These calculated values have been blurred a little, so none is exact.

For a system consisting of a Σ17(410) grain boundary in Cu with C at both interstitial site 2 and the loose substitutional site, and S at the tight substitutional site, the approximate r2SCAN (Ansatz, relaxing) ΔE_seg per defect is about -1.11 eV.
The entry for F_O–N_O in monoclinic GaInO4Zn (P2/m, ordered mixed crystal) records the approximate HSE06 metastable (2+/3+) triple donor level above the valence band as 0.59 eV.
Next is Sc in place of Al or Ga at the interface of AlN on GaN(0001) (0.71×10¹⁴ per cm²), where approximate r2SCAN puts the segregation energy E_seg from the AlN interior at about 0.0 eV.
Approximate r2SCAN+rVV10 work of interfacial separation for Pna21 ZnCl2(110) on I41/amd YVO4(110): 1.03 J/m^2.
Estimated E_bind (positive = bound) for (Ge_La-V_La)⁶⁻ formed from Ge_La³⁻ + V_La³⁻ for Ge on La's site next to a vacancy of La in hexagonal La2O3 (P-3m1) (remark: some electrons of Ge_La–v_La(-6) may be the host's own; Ge_La–v_La(-6) may not be converged; Ge_La–v_La can rearrange into a lower defect; the host may rearrange around Ge_La–v_La(-6)) (approximate HSE06): about -0.62 eV.
The table lists the approximate r2SCAN+rVV10 with HSE06 band edges conduction band offset ΔE_c (positive if lower in MgO) for the rhombohedral CrCl3(0001)/B1 MgO(100) interface as about -5.19 eV.
The migration barrier for 3D percolation for Al_i diffusion in diamond-cubic Ge (q=+1), according to approximate r2SCAN, is about 0.39 eV.
